Estimates, from a fitted model

Columns: ML-estimated band gap [eV]; ML-estimated Debye temperature [kelvin]; ML-estimated thermal conductivity [W/mK]
La2O4Sr | 5.01 364 1.91
Hg3Na2S4 | 2.28 165 0.65
CrW3Se7S4 | 1.09 186 2.73
Cu0.07Li0.93GaO2 | 3.23 521 7.7
Ba2MgZn2Se5 | 2.69 234 0.80
I3Mn4P2 | 2.08 180 1.70
I3K3O10 | 3.87 232 1.05
Y3.8La0.2TiSe4O4 | 0.31 306 1.73
Ag8Ge0.08Si0.92Te6 [F-43m] | 0.81 136 0.264
BaGe0.1Si1.9O5 | 6.60 441 2.00
SnH5CI2.4Br0.6N2 [Amm2] | 1.66 146 1.08
GeK3O11Ta2 | 4.18 321 1.34
In0.4Ga0.6Sb | 0.41 236 7.0
BaYSi3.8Sn0.2N7 | 4.64 643 5.0
Ge2IPr3S8 | 2.51 252 0.86
Nd2Ru2S7 | 0.87 338 2.50